{"formula": "intermetallic Hf₂Zr₄TiMn₂", "sg": "R-3", "xc": "ML-DFT-r2SCAN", "orientation-averaged linear expansion coefficient α(300 K) [×10⁻⁶ K⁻¹]": 8.5}
{"formula": "yttrium neptunium oxide (Y₂NpO₆)", "sg": "Immm", "xc": "ML-DFT-HSE06", "estimated VBM–CBM gap [eV]": 2.15}
{"formula": "Cu3Nb2N3S", "sg": "P21", "xc": "ML-DFT-HSE06", "estimated VBM–CBM gap [eV]": 0.08}
{"formula": "Sr₄Tm₆Cd₃Ni₃O₂₂", "sg": "C2", "case": "(11-1) surface plane, from the bulk band edges", "xc": "ML-DFT-r2SCAN", "remark": "4f levels left out", "valence band maximum below the vacuum level [eV]": 5.21}
{"formula": "ordered In₀.₅Ga₀.₅P", "sg": "P-4m2", "case": "C incorporated on the P sublattice (C_P)", "xc": "an ML model of the study of a defect (r²SCAN, against HSE06's band edges)", "remark": "further charges may be stable", "defect formation energy for a midgap Fermi level, minimized over the allowed atomic chemical potentials [eV]": 1.92}
{"formula": "Re₂Sn₃HCl₁₃", "sg": "I-42d", "xc": "ML-r²SCAN+rVV10", "hole effective mass m_p* [m0]": 13.6}
{"formula": "lanthanum indium germanide (La₃In₂Ge₄)", "sg": "Pmn2₁", "xc": "ML-DFT-r2SCAN", "free-carrier plasma frequency [eV]": 2.81}
{"formula": "scandium ruthenium germanide (Sc₂RuGe₃)", "sg": "R-3m", "xc": "ML-DFT-r2SCAN", "enthalpy of formation [eV/atom]": -0.65}
{"formula": "calcium magnesium nitride (CaMg₂N₂)", "sg": "P-3m1", "case": "La incorporated on the Ca sublattice (La_Ca), in the growth that favours it most", "xc": "ML-r²SCAN with HSE06 band edges", "remark": "further charges may be stable", "formation energy (E_F = E_g/2) [eV]": 0.09}
{"formula": "PbW6Te8", "sg": "R-3", "case": "(11-20) surface", "xc": "ML-r²SCAN+rVV10", "E_surf [J m-2]": 0.46}
{"formula": "sodium lead oxide (Na₂PbO₂)", "sg": "C2/c", "case": "temperature: 300", "xc": "ML-DFT-r2SCAN", "direction-averaged phonon thermal conductivity of the isotopically pure crystal at 300 K from the Boltzmann transport equation with r2SCAN [W m⁻¹ K⁻¹]": 2.50}
{"formula": "Ti₂Ga₃ deposited on InAs(100)", "xc": "ML-r²SCAN with HSE06 band edges", "remark": "this method failed a lab check", "electron injection barrier [eV]": -0.42}
{"formula": "ordered MgCu₃Te₃.₇₅Se₀.₂₅", "sg": "Cm", "case": "(51-1) surface plane", "xc": "ML-DFT-r2SCAN", "E_surf [J m-2]": 0.34}
{"formula": "ordered FeSi₀.₅Ge₀.₅W", "sg": "F-43m", "xc": "ML-r²SCAN+rVV10", "direction-averaged phonon thermal conductivity of the isotopically pure crystal at 300 K from the Boltzmann transport equation with r2SCAN [W m⁻¹ K⁻¹]": 33}
{"formula": "Cs12KAu4", "sg": "Im-3", "xc": "ML-DFT-r2SCAN", "estimated VBM–CBM gap [eV]": 0.00}
{"formula": "Li6Ca7In14OsN18", "sg": "R-3m", "xc": "ML-DFT-r2SCAN", "rigidity modulus [GPa]": 61}